{"formula": "cubic KHgF3(100) on SnSe(100) [Pnma]", "xc": "ML-r2SCAN+rVV10 with HSE06 band edges", "ΔEv (KHgF3 relative to SnSe) [eV]": -1.6}
{"formula": "P-3m1 MgCl2(0001) on Fd-3m Ge(100)", "xc": "ML-r2SCAN+rVV10 with HSE06 band edges", "ΔEv (MgCl2 relative to Ge) [eV]": -4.6}
{"formula": "P4/nmm CaHBr(001) on Pnma YF3(101)", "xc": "ML-r2SCAN+rVV10 with HSE06 band edges", "ΔEv (CaHBr relative to YF3) [eV]": 3.8}
{"formula": "cubic NaF(100) on orthorhombic BeSiN2(010)", "xc": "ML-r2SCAN+rVV10 with HSE06 band edges", "ΔEv (NaF relative to BeSiN2) [eV]": -4.2}